Values estimated by a neural network for possibly hypothetical materials (not calculations)

- NiAl3 (Pm-3m): ML-r2SCAN plasma frequency ωp 7.05 eV
- Sr2Pd3 (Immm): ML-r2SCAN plasma frequency ωp 3.11 eV
- Ta5Mo4Zn (P4/mmm): ML-r2SCAN plasma frequency ωp 4.95 eV
- NiMo15RuPtW16 (Pc): ML-r2SCAN plasma frequency ωp 4.44 eV